Estimated by a model fitted to DFT

ceria (CeO2) (space group Fm-3m), Ba on the Ce sublattice in the first coordination shell of interstitial F by ML-HSE06 => pair binding energy (Ba_Ce(0) + F_i(0) → Ba_Ce–F_i(0)) 1.24 eV
3C-SiC (space group F-43m), C occupying one Si site immediately neighbouring an extra Fe atom between lattice sites by ML-HSE06 => binding energy (positive if they attract) (Fermi level at mid-gap) 1.28 eV
c-BN, 1NN complex of the Li_i defect with substitutional Ti on the B site by estimated HSE06 (remark: shallow levels aren't counted) => +1/0 level below the conduction band minimum 1.83 eV
cubic BAs (space group F-43m), Cr_i interstitial beside a La atom occupying a B site by surrogate HSE06 (remark: shallow levels aren't counted) => +1/0 charge-state transition energy above the VBM 1.19 eV
tetragonal SrTiO3, Be_Ti-V_Sr complex by surrogate HSE06 (remark: shallow levels aren't counted) => thermodynamic charge transition level (0/-2) from the valence band 0.84 eV
molybdenite (MoS2) (space group P63/mmc), substitutional Ti on the Mo site directly beside interstitial Cu by ML-HSE06 (remark: shallow levels aren't counted) => (0/-1) level measured from the valence band maximum 0.2 eV
TiO2, -1 state of mobile interstitial As, rutile by estimated HSE06 => activation energy for migration 0.93 eV
beta-Ga2O3, 1NN complex of B on the Ga sublattice with Li occupying one Ga site by surrogate HSE06 (remark: shallow levels aren't counted) => (-1/-2) level measured from the valence band maximum 1.86 eV